compound  method  remark  refractive index at a wavelength of 633 nm
non-crystalline B₀.₇₁Y₀.₂₉O₁.₅  ML-r2SCAN with HSE06's shift  a learned potential made the glass; this method failed a lab check  1.698
non-crystalline SiBOxNy (Si:B = 75:25, O:N = 27:73)  ML-r2SCAN with HSE06's shift  a learned potential made the glass; this method failed a lab check  1.877
non-crystalline Zn₀.₈₂Hf₀.₁₈O₁.₁₈  ML-r2SCAN with HSE06's shift  a learned potential made the glass; this method failed a lab check  2.032
non-crystalline SiAlYOxNy (Si:Al:Y = 51:25:24, O:N = 72:28)  ML-r2SCAN with HSE06's shift  a learned potential made the glass; this method failed a lab check  1.815
non-crystalline Si₀.₄₂Sn₀.₃₅Hf₀.₂₃O₂  ML-r2SCAN with HSE06's shift  a learned potential made the glass; this method failed a lab check  1.797
non-crystalline Ge₀.₅₁Ti₀.₄Zr₀.₀₉O₂  ML-r2SCAN with HSE06's shift  a learned potential made the glass; this method failed a lab check  1.962
amorphous Si95Y5 oxynitride with 53% N  ML-r2SCAN with HSE06's shift  a learned potential made the glass; this method failed a lab check  1.810
non-crystalline In₀.₄₉Zn₀.₂₆Ga₀.₁₄Sn₀.₁₁O₁.₄₂₅  ML-r2SCAN with HSE06's shift  a learned potential made the glass; this method failed a lab check  2.093